Estimates, from a fitted model

For each compound: ML-estimated elastic constant C11 [GPa]; ML-estimated Debye temperature [K]; ML-estimated hardness [HV]; ML-estimated enthalpy of formation [eV/atom]
CoTeI is 73, 170, 250, -0.21
SmOF is 225, 390, 579, -4.2
manganese disilicide is 332, 730, 1200, -0.28
MnPtCu2 is 172, 290, 310, -0.22
Ta0.12W0.88 is 502, 370, 640, -0.07